Estimated by a model fitted to DFT

V_O-N_i in α-quartz silica was studied in surrogate HSE (remark: shallow levels aren't counted), where its Ec − ε(+1/+2) equals 7.33 eV.
Ni_C-H_i in 4H-silicon carbide was studied in ML-predicted HSE, where its pairing energy (Ni_C⁻¹ + H_i⁻¹ → (Ni_C-H_i)⁻², positive = bound) equals 0.62 eV.
Within estimated r²SCAN, migration of the Ga_Al–V_Al pair in zinc-blende aluminum arsenide (F-43m) (charge state -3) is found to have a migration barrier of 1.92 eV.
Within estimated HSE, Fe_Mg-V_O in rock-salt magnesium oxide is found to have a pairing energy (Fe_Mg⁻¹ + V_O⁰ + e⁻ → (Fe_Mg-V_O)⁻², positive = bound) of 0.78 eV.
Al_Ga-Ti_Ga in zinc-blende gallium arsenide (F-43m) was studied in estimated HSE, where its pairing energy (p-type limit, EF = Ev, positive = bound) equals -0.02 eV.
Migration of the C interstitial in monoclinic hafnium oxide (P2_1/c) (charge state +2) was studied in surrogate HSE, where its migration barrier equals 1.35 eV.
Within ML-estimated HSE, As_Zr-Lu_Hf in HZO (Pc) (compositionally ordered alloy) is found to have a pairing energy (As_Zr⁻¹ + Lu_Hf⁻¹ → (As_Zr-Lu_Hf)⁻², positive = bound) of 0.04 eV.
Within ML-predicted HSE, Li on W's site next to interstitial H in 2H-WS2 (P63/mmc) (remark: shallow levels aren't counted) is found to have an ε(-2/-1) − Ev of 0.62 eV.